ML estimates for known or invented materials (not first-principles results).

ML-r2SCAN+rVV10 with HSE06 band edges run on hexagonal C(0001) on top of AlSb(110) (remark: this method failed a lab check) finished: electron Schottky barrier = 0.94 eV
ML-r2SCAN+rVV10 with HSE06 band edges run on PtCoO₂(0001) on top of GaAs(110) (remark: this method failed a lab check) finished: electron Schottky barrier = 0.62 eV
ML-r2SCAN+rVV10 with HSE06 band edges run on YSe(100) on top of KCl(100) (remark: this method failed a lab check) finished: electron Schottky barrier = 0.68 eV
ML-r2SCAN+rVV10 with HSE06 band edges run on I4/mcm Mo2B(001) on Pna21 CdP2(100) (remark: this method failed a lab check) finished: electron Schottky barrier = 0.94 eV
ML-r2SCAN+rVV10 with HSE06 band edges run on Pm-3m NdCd(111) on P-3m1 SrMg2As2(0001) (remark: this method failed a lab check; 4f levels left out) finished: electron Schottky barrier = 0.49 eV
ML-r2SCAN+rVV10 with HSE06 band edges run on Y₃Ge₄(001) on top of Bi₂GeTe₄(0001) (remark: this method failed a lab check) finished: electron Schottky barrier = -0.48 eV
ML-r2SCAN+rVV10 with HSE06 band edges run on Rh₂P(111) on top of MgO(100) (remark: this method failed a lab check) finished: electron Schottky barrier = 3.71 eV
ML-r2SCAN+rVV10 with HSE06 band edges run on NiTe₂(0001) on top of CsH(100) (remark: this method failed a lab check) finished: electron Schottky barrier = 2.76 eV
ML-r2SCAN+rVV10 with HSE06 band edges run on TaNi₂(110) on top of ZrSe₂(0001) (remark: this method failed a lab check) finished: electron Schottky barrier = 0.13 eV
ML-r2SCAN+rVV10 with HSE06 band edges run on Cmcm CaAg(111) on P63/mmc MoTe2(0001) (remark: this method failed a lab check) finished: electron Schottky barrier = 0.29 eV
ML-r2SCAN+rVV10 with HSE06 band edges run on Y₄C₅(100) on top of BiCuS₂(001) (remark: this method failed a lab check) finished: electron Schottky barrier = 0.08 eV
ML-r2SCAN+rVV10 with HSE06 band edges run on FeCo(110) on top of Bi₂Se₃(0001) (remark: this method failed a lab check) finished: electron Schottky barrier = -0.67 eV
ML-r2SCAN+rVV10 with HSE06 band edges run on WN(0001) on top of Sr₃GaN₃(0001) (remark: this method failed a lab check) finished: electron Schottky barrier = -0.45 eV
ML-r2SCAN+rVV10 with HSE06 band edges run on Hf(0001) on top of PbBr₂(100) (remark: this method failed a lab check) finished: electron Schottky barrier = 1.20 eV
ML-r2SCAN+rVV10 with HSE06 band edges run on Fe(111) on top of Cs₂TeBr₆(100) (remark: this method failed a lab check) finished: electron Schottky barrier = 0.81 eV
ML-r2SCAN+rVV10 with HSE06 band edges run on Hf(0001) on top of LiAlGe(100) (remark: this method failed a lab check) finished: electron Schottky barrier = 0.26 eV